Machine-learning estimates, not calculations

fcc Cu (110)/orthorhombic V₆Si₅ (010) by ML-predicted r2SCAN+rVV10 -> work of separation per unit area 3.3 J/m2
fcc Au (111)/orthorhombic CsCuO (100) by ML-predicted r2SCAN+rVV10 (remark: this method failed a lab check: work of separation) -> work of separation per unit area 0.9 J/m2
monoclinic NbSb₂ (10-1)/cubic Nb₃Ge (111) by ML-predicted r2SCAN+rVV10 -> work of separation per unit area 2.4 J/m2
orthorhombic Sb₂Se₃ (100)/fluorite ThO₂ (110) by ML-predicted r2SCAN+rVV10 -> work of separation per unit area 0.4 J/m2
kagome CoSn (0001)/cubic C (110) by ML-predicted r2SCAN+rVV10 (remark: this method failed a lab check: work of separation) -> work of separation per unit area 4.5 J/m2
tetragonal FePd (001)/rutile IrO₂ (100) by ML-predicted r2SCAN+rVV10 -> work of separation per unit area 5.1 J/m2
hexagonal Ti (10-10)/cubic TiC (100) by ML-predicted r2SCAN+rVV10 -> work of separation per unit area 4.1 J/m2
Fm-3m K2Se(110) on F-43m CuCl(110) by ML-predicted r2SCAN+rVV10 -> work of separation per unit area 0.7 J/m2
tetragonal Ca₄Sb₂O (001)/tetragonal LiOH (001) by ML-predicted r2SCAN+rVV10 -> work of separation per unit area 0.5 J/m2
tetragonal Ta₅Si₃ (211)/cubic Li₂Se (111) by ML-predicted r2SCAN+rVV10 (remark: this method failed a lab check: work of separation) -> work of separation per unit area 0.9 J/m2
cubic CdSe (110)/hexagonal K₃Sb (0001) by ML-predicted r2SCAN+rVV10 -> work of separation per unit area 0.3 J/m2
Pb (111) on ZnAl₂O₄ (001) (spinel type) by ML-predicted r2SCAN+rVV10 (remark: this method failed a lab check: a work of adhesion's change between two substrates) -> interface separation energy 0.5 J/m2
P42/mnm SnO2(101) on Pnma GeSe(100) by ML-predicted r2SCAN+rVV10 -> work of separation per unit area 0.7 J/m2
P63/mmc Ti2GaN(0001) on R-3m B6O(10-11) by ML-predicted r2SCAN+rVV10 (remark: this method failed a lab check: work of separation) -> work of separation per unit area 5.4 J/m2
pyrite-type CuS₂ (100)/cubic LaPt₂ (110) by ML-predicted r2SCAN+rVV10 -> work of separation per unit area 2.1 J/m2
orthorhombic ZrPtGe (100)/tetragonal Hf₃Te₂ (001) by ML-predicted r2SCAN+rVV10 -> work of separation per unit area 1.6 J/m2
hexagonal Nb₄AlC₃ (0001)/tetragonal Bi₂OS₂ (001) by ML-predicted r2SCAN+rVV10 (remark: this method failed a lab check: work of separation) -> work of separation per unit area 2.8 J/m2
Y (0001) on SiO₂ (001) (α-cristobalite structure) by ML-predicted r2SCAN+rVV10 (remark: this method failed a lab check: a work of adhesion's change between two substrates) -> interface separation energy 3.2 J/m2
Ca(001) on MgO(001) (rock salt structure) by ML-predicted r2SCAN+rVV10 (remark: this method failed a lab check: a work of adhesion's change between two substrates) -> interface separation energy 0.3 J/m2
orthorhombic ZrGe₂ (010)/CsCl-type YbIn (111) by ML-predicted r2SCAN+rVV10 -> work of separation per unit area 2.1 J/m2
rhombohedral PdCoO₂ (0001)/hexagonal La₁₀Si₈O₃ (10-10) by ML-predicted r2SCAN+rVV10 -> work of separation per unit area 4.1 J/m2
Ce (001) on NiSi (210) (MnP type) by ML-predicted r2SCAN+rVV10 (remark: this method has passed no lab check, and failed one on pairs that react) -> interface separation energy 3.4 J/m2
Pm-3m Ti3AlC(111) on P63/mmc Zr3Al3C5(0001) by ML-predicted r2SCAN+rVV10 -> work of separation per unit area 3 J/m2
hexagonal NbAu₂ (10-10)/orthorhombic ZrGe₂ (010) by ML-predicted r2SCAN+rVV10 -> work of separation per unit area 4.2 J/m2
β-Ta₂N (10-10)/tetragonal CuInSe₂ (101) by ML-predicted r2SCAN+rVV10 (remark: this method failed a lab check: work of separation) -> work of separation per unit area 2.3 J/m2
Co (0001) on SiO₂ (111) (α-cristobalite structure) by ML-predicted r2SCAN+rVV10 (remark: this method failed a lab check: a work of adhesion's change between two substrates) -> interface separation energy 0.9 J/m2
cubic AlAs (110)/orthorhombic Ag₅SbS₄ (010) by ML-predicted r2SCAN+rVV10 -> work of separation per unit area 0.9 J/m2
Fm-3m Rb2O(110) on P41212 SiO2(100) by ML-predicted r2SCAN+rVV10 -> work of separation per unit area 3.6 J/m2
cubic Rb₂PbCl₆ (100)/rhombohedral AgScO₂ (01-12) by ML-predicted r2SCAN+rVV10 -> work of separation per unit area 0.4 J/m2
P-6m2 TaN(11-20) on Fd-3m Ge(111) by ML-predicted r2SCAN+rVV10 (remark: this method failed a lab check: work of separation) -> work of separation per unit area 2.3 J/m2
Fd-3m PrPt2(111) on P4/nmm AgLaOS(001) by ML-predicted r2SCAN+rVV10 (remark: this method failed a lab check: work of separation) -> work of separation per unit area 2.4 J/m2
hexagonal La₁₀Si₈O₃ (10-10)/tetragonal CoPt (101) by ML-predicted r2SCAN+rVV10 -> work of separation per unit area 3.1 J/m2